Estimated by a model fitted to DFT

Task: estimate the ML-r2SCAN+rVV10 result for cubic lutetium monosulfide (100)/tetragonal germanium dioxide (110) (remark: this method failed a lab check: work of separation).
Answer: work of separation 2.29 J m⁻²

Task: estimate the ML-r2SCAN+rVV10 result for Fm-3m Ac(100) on Pnma Ni2Si(100).
Answer: work of separation 3.07 J m⁻²

Q: What does ML-r2SCAN+rVV10 give for hexagonal Ta3AlC2(0001)/scheelite-type CaZnF4(001) (remark: this method failed a lab check: work of separation)?
A: The work of separation is 1.48 J m⁻².

Q: What does ML-r2SCAN+rVV10 give for antifluorite dirhodium phosphide (100)/sulvanite-type copper vanadium selenide (100) (remark: this method failed a lab check: work of separation)?
A: The work of separation is 2.06 J m⁻².

Q: What does ML-r2SCAN+rVV10 give for AlB2-type ytterbium disilicide (10-11)/tetragonal VNi3(101)?
A: The work of separation is 3.84 J m⁻².

Task: estimate the ML-r2SCAN+rVV10 result for cubic thallium hexachloroplatinate (111)/orthorhombic SrGa2Te4(110).
Answer: work of separation 0.41 J m⁻²

Q: What does ML-r2SCAN+rVV10 give for cubic AuZn(110)/trigonal CaCd2As2(10-11) (remark: this method failed a lab check: work of separation)?
A: The work of separation is 1.08 J m⁻².

Q: What does ML-r2SCAN+rVV10 give for orthorhombic Ti6Ge5(010)/cubic YMg(110)?
A: The work of separation is 2.45 J m⁻².

Q: What does ML-r2SCAN+rVV10 give for Im-3m Li(100) on Pm-3m Ba3SnO(100)?
A: The work of separation is 1.08 J m⁻².

Q: What does ML-r2SCAN+rVV10 give for L21 Co2FeSi(100)/cubic silicon(111) (remark: this method failed a lab check: work of separation)?
A: The work of separation is 3.4 J m⁻².

Task: estimate the ML-r2SCAN+rVV10 result for the molybdenum monocarbide (10−10)–lanthanum(001) interface (remark: this method has passed no lab check, and failed one on pairs that react).
Answer: work of separation 3.63 J m⁻²

Q: What does ML-r2SCAN+rVV10 give for hexagonal cadmium(10-10)/rhombohedral indium monoselenide (0001) (remark: this method failed a lab check: work of separation)?
A: The work of separation is 0.33 J m⁻².